Machine-learning estimates, not calculations

| formula | method | remark | work of separation [J/m^2] |
|---|---|---|---|
| C2/m TiO(201) on Fm-3m LaP(100) | ML-estimated r2SCAN+rVV10 | this method failed a lab check: work of separation | 1.7 |
| cubic Pd(111)/cubic LaRu2(111) interface | ML-estimated r2SCAN+rVV10 | - | 3.63 |
| tetragonal Gd2BiO2(001)/orthorhombic MgGeN2(100) interface | ML-estimated r2SCAN+rVV10 | this method failed a lab check: work of separation | 2.52 |
| hexagonal Ti2GaN(10-11)/hexagonal Ti2GaC(0001) interface | ML-estimated r2SCAN+rVV10 | - | 4.06 |
| cubic SrTiO3(110)/cubic Pr2O3(110) interface | ML-estimated r2SCAN+rVV10 | - | 1.62 |
| cubic ZrW2(110)/monoclinic Bi2O3(010) interface | ML-estimated r2SCAN+rVV10 | this method failed a lab check: work of separation | 2.35 |
| tetragonal Sr4As2O(001)/cubic Co3O4(100) interface | ML-estimated r2SCAN+rVV10 | - | 2.63 |
| monoclinic Ni5Ge3(100)/tetragonal Mg2NF(001) interface | ML-estimated r2SCAN+rVV10 | this method failed a lab check: work of separation | 1.56 |
| cubic ScRh3(100)/tetragonal Hf5Te4(110) interface | ML-estimated r2SCAN+rVV10 | - | 2.83 |
| cubic Mo(110)/orthorhombic Li2PdO2(001) interface | ML-estimated r2SCAN+rVV10 | this method failed a lab check: work of separation | 1.54 |
| I4/mmm TiAl3(112) on Pnma SrGd2O4(001) | ML-estimated r2SCAN+rVV10 | this method failed a lab check: work of separation | 1.35 |
| Rh(111)/Mo-terminated cubic perovskite-type SrMoO3(001) | ML-estimated r2SCAN+rVV10 | this method has passed no lab check, and failed one on pairs that react | 2.81 |
| cubic CaF2(110)/cubic La2Zr2O7(110) interface | ML-estimated r2SCAN+rVV10 | - | 1.06 |
| R-3m PdCoO2(01-12) on F-43m InP(100) | ML-estimated r2SCAN+rVV10 | this method failed a lab check: work of separation | 1.88 |
| hexagonal Mg(0001)/hexagonal Be(10-10) interface | ML-estimated r2SCAN+rVV10 | - | 1.93 |
| Ir(111)/Sn-terminated 211 MAX-type Ti2SnC(0001) | ML-estimated r2SCAN+rVV10 | this method has passed no lab check, and failed one on pairs that react | 3.68 |
| cubic Al(100)/orthorhombic NiB(010) interface | ML-estimated r2SCAN+rVV10 | - | 2.59 |
| hexagonal YB2(10-11)/orthorhombic PtGe2(110) interface | ML-estimated r2SCAN+rVV10 | - | 2.36 |
| La(111)/TaN(10−11) (ε-TaN type) | ML-estimated r2SCAN+rVV10 | this method has passed no lab check, and failed one on pairs that react | 2.97 |
| Ba(110)/spinel-type ZnGa2O4(001) | ML-estimated r2SCAN+rVV10 | this method failed a lab check: a work of adhesion's change between two substrates | 1.67 |
| hexagonal Nb3Se4(11-20)/rhombohedral CrGeTe3(0001) interface | ML-estimated r2SCAN+rVV10 | this method failed a lab check: work of separation | 0.26 |
| orthorhombic PtSi(100)/cubic LaH2(111) interface | ML-estimated r2SCAN+rVV10 | - | 2.5 |
| hexagonal Lu(10-10)/hexagonal ScB2(11-20) interface | ML-estimated r2SCAN+rVV10 | - | 4.13 |
| hexagonal MoC(11-20)/orthorhombic Cu3Al(021) interface | ML-estimated r2SCAN+rVV10 | - | 3.18 |